Task: estimate the ML-DFT (r2SCAN) result for orthorhombic Mn2MgS4 (space group Pnnm).
Answer: largest ωLO among the polar modes 396 cm⁻¹

Q: What does ML-DFT (r2SCAN) give for trigonal Ga5PdY3O14 (space group P321)?
A: The largest ωLO among the polar modes is 769 cm⁻¹.

Q: What does ML-PBEsol+U give for Ti6Ir4Rh2O21 (space group Fd-3m)?
A: The largest ωLO among the polar modes is 743 cm⁻¹.

Q: What does ML-r2SCAN+rVV10 and r2SCAN give for monoclinic Pb2Se3 (space group C2/c)?
A: The largest ωLO among the polar modes is 193 cm⁻¹.

Task: estimate the ML-r2SCAN+rVV10 and r2SCAN result for HgBeSe2 (space group I-42d).
Answer: largest ωLO among the polar modes 509 cm⁻¹

Q: What does ML-DFT (r2SCAN) give for monoclinic Hf2BaF10 (space group C2/c)?
A: The largest ωLO among the polar modes is 624 cm⁻¹.

Q: What does ML-DFT (r2SCAN) give for ZnSc2S4 (space group Cc)?
A: The largest ωLO among the polar modes is 410 cm⁻¹.

Task: estimate the ML-r2SCAN and r2SCAN+rVV10 result for tetragonal NaKSe (space group P4/nmm).
Answer: largest ωLO among the polar modes 227 cm⁻¹

Task: estimate the ML-r2SCAN+U and HSE06 result for SrMo(CuO3)2 (space group R-3).
Answer: largest ωLO among the polar modes 772 cm⁻¹

Q: What does ML-r2SCAN and r2SCAN+rVV10 give for monoclinic SnOS (space group C2/m)?
A: The largest ωLO among the polar modes is 635 cm⁻¹.

Task: estimate the ML-DFT (r2SCAN) result for monoclinic Sr9Mg2Si4MoAs12N3 (space group C2/c).
Answer: largest ωLO among the polar modes 817 cm⁻¹

Q: What does ML-r2SCAN and r2SCAN+rVV10 give for rhombohedral ScBiCl6 (space group R3)?
A: The largest ωLO among the polar modes is 357 cm⁻¹.

Q: What does ML-r2SCAN+rVV10 and r2SCAN give for orthorhombic MgSr2Sb2 (space group Ibam)?
A: The largest ωLO among the polar modes is 271 cm⁻¹.

Task: estimate the ML-r2SCAN and r2SCAN+rVV10 result for orthorhombic AlBiBa2Se5 (space group Cmc2_1).
Answer: largest ωLO among the polar modes 405 cm⁻¹

Task: estimate the ML-r2SCAN+rVV10 and r2SCAN result for triclinic BiAu2Ba2SbS (space group P-1).
Answer: largest ωLO among the polar modes 288 cm⁻¹

Q: What does ML-DFT (r2SCAN) give for orthorhombic K2AsO3F (space group Pnma)?
A: The largest ωLO among the polar modes is 973 cm⁻¹.

Q: What does ML-r2SCAN+rVV10 and r2SCAN give for monoclinic Au2Tl2P2Se6 (space group C2/m)?
A: The largest ωLO among the polar modes is 473 cm⁻¹.

Task: estimate the ML-DFT (r2SCAN) result for rhombohedral CrAl3O6 (space group R3).
Answer: largest ωLO among the polar modes 834 cm⁻¹

Task: estimate the ML-DFT (r2SCAN) result for orthorhombic CaBaGe2O6 (space group Amm2).
Answer: largest ωLO among the polar modes 868 cm⁻¹

Q: What does ML-DFT (r2SCAN) give for trigonal Ni4CaO5 (space group P3m1)?
A: The largest ωLO among the polar modes is 625 cm⁻¹.

Task: estimate the ML-DFT (r2SCAN) result for triclinic Ta2SrBa3O9 (space group P-1).
Answer: largest ωLO among the polar modes 781 cm⁻¹

Q: What does ML-DFT (r2SCAN) give for hexagonal Be4LiSbO7 (space group P6_3mc)?
A: The largest ωLO among the polar modes is 1040 cm⁻¹.

Task: estimate the ML-r2SCAN and r2SCAN+rVV10 result for orthorhombic ordered Ca0.2Sr0.8Se (space group Immm).
Answer: largest ωLO among the polar modes 230 cm⁻¹

Q: What does ML-DFT (r2SCAN) give for orthorhombic Sn4OF6 (space group P2_12_12_1)?
A: The largest ωLO among the polar modes is 616 cm⁻¹.